The numbers that follow are not calculations or measurements: all are machine-learned estimates of what the specified method would give. Some random noise has been added.

The value we adopt for the surrogate r2SCAN+rVV10 work of adhesion (energy per area to part the interface into relaxed surfaces, leaving the impurity where the energy is lower) of RuAl(110) in contact with B-ended ZrB2(0001) (aluminium diboride structure) across an interface containing 9.4e14 atoms/cm² of O (remark: this method has passed no lab check, and failed one on pairs that react) is 1.6 J/m2.
The predicted neutral-pair binding energy (positive when the pair is more stable than its separate neutral parts) for As substituting for O paired with Sb at a site normally held by Sc at nearest-neighbour distance in bixbyite Sc2O3, using surrogate HSE06, is 3.71 eV.
Based on surrogate r2SCAN, the segregation energy (negative when the best interface site is more stable than a site inside the semiconductor) for the F interstitial at the plane of contact between Pt2Si and Si(110) (remark: an idealized interface) is estimated at -1.0 eV.
[surrogate HSE06] The interstitial trapping energy for silicon containing the W_i defect attached to a complex of one vacancy and two Te on adjoining lattice sites (remark: all defects neutral) is 1.94 eV.
The surrogate HSE06 data give the interstitial trapping energy for the defect in Ge made by adding an extra Pt atom between lattice sites to the PV cluster (remark: all defects neutral) as 4.0 eV.
Result for the nearest-neighbour pair of the Fe interstitial and one Mn atom in an interstitial position in zinc-blende GaAs, surrogate HSE06 level, defect-pair binding energy (all species neutral, positive for attraction): about 1.9 eV.
Next is Si containing the Sn_Si substitutional defect and one Ag atom in place of a host Si atom as nearest neighbours, where surrogate HSE06 puts the complex binding energy (sum of the two neutral formation energies minus that of the neutral pair) at about -0.2 eV.
